PbMn(CO4)2 in No. 96
functional: ML-hybrid DFT (HSE06)
predicted band-gap energy: 2.6 eV

AgSbF6 in No. 84
functional: ML-hybrid DFT (HSE06)
predicted band-gap energy: 3.7 eV

KNaZrZnS4 in No. 121
functional: ML-hybrid DFT (HSE06)
predicted band-gap energy: 3.0 eV

Ag16BiIn15Te16S16 in C2
functional: ML-HSEsol
predicted band-gap energy: 1.1 eV

ZnAl2Se2 in No. 187
functional: ML-hybrid DFT (HSE06)
predicted band-gap energy: 0.8 eV

Cd3Sc2TeO9 in No. 186
functional: ML-hybrid DFT (HSE06)
predicted band-gap energy: 3.5 eV

Be2B3ON4 in F222
functional: ML-hybrid DFT (HSE06)
predicted band-gap energy: 1.2 eV

Mg5CdTe6 in No. 8
functional: ML-DD-RSH-CAM with spin-orbit coupling
predicted band-gap energy: 3.2 eV